Estimates only: a machine-learned model predicted what each named method would give, and no value below is a calculation or measurement. Some random noise has been added.

The relaxed work of separation (cost per unit area of detaching the film, with the impurity on the more favourable face) for the W(110)/MgO(110) (rock salt type) junction incorporating 13.4 fluorine atoms per square nanometre (remark: not checked against measurements), according to surrogate r²SCAN, is about 1.08 J m⁻².
If you need the relaxed work of adhesion for a film of Os(0001) on PbF₂(110) (fluorite type) with 3.1 atoms of carbon per square nanometre at the interface (remark: not checked against measurements), surrogate r²SCAN gives about 0.2 J m⁻².
For a system consisting of the Mo(110)-on-Na₂O(111) (antifluorite type) interface carrying 1.3e15 atoms/cm² of chlorine (remark: not checked against measurements), the surrogate r²SCAN work of separation after relaxation is 0.6 J m⁻².
At the surrogate r²SCAN+rVV10 level, the relaxed separation work (lower of the values for leaving the impurity on the film or on the substrate) for Ag(111)/Ta-terminated TaN(101̄2) (tungsten carbide structure) with magnesium at 0.46 monolayer coverage between film and substrate (remark: this method has passed no lab check, and failed one on pairs that react) is 2.3 J m⁻².
Note on ZnO(101̄0) (wurtzite type) coated with Ir(111), with 4.0 atoms/nm² of boron at the boundary (remark: this method failed a lab check: a work of adhesion's change between two substrates): relaxed work of separation (impurity left on the energetically preferred surface) with surrogate r²SCAN+rVV10 is about 2.8 J m⁻².
Result for the Ag(001)/MgF₂(110) (rutile type) interface after the addition of carbon impurities at 4.0e14 cm⁻² (remark: this method failed a lab check: a work of adhesion's change between two substrates), surrogate r²SCAN+rVV10 level, relaxed adhesion energy (work per area to split the interface, minimized over which surface keeps the impurity): 0.3 J m⁻².
Evaluating the work of separation (relaxed, with the impurity staying on whichever surface gives the lower energy) for Au(111) on VC(001) (rock salt type) with sulfur at 11.7 atoms per nm² between them (remark: this method has passed no lab check, and failed one on pairs that react) with surrogate r²SCAN+rVV10 gives 0.6 J m⁻².
For Bi(0001) bonded to Ti₂N(111) (anti-rutile type) with chromium at an areal density of 12.5 nm^-2 in between (remark: this method has passed no lab check, and failed one on pairs that react), the relaxed work of separation (impurity left on the energetically preferred surface) expected from surrogate r²SCAN+rVV10 is about 2.24 J m⁻².
For a layer of Ir(111) on a substrate of ZnO(101̄0) (wurtzite type) with 7.0 atoms of nitrogen per square nanometre sandwiched between them (remark: not checked against measurements), the interfacial work of separation expected from surrogate r²SCAN is 0.40 J m⁻².
The surrogate r²SCAN work of adhesion (energy per area to part the interface into relaxed surfaces, leaving the impurity where the energy is lower) for a film of TiN(001) on MgO(110) (rock salt type) with 0.19 ML of hydrogen at the interface (remark: not checked against measurements) is about 1.10 J m⁻².
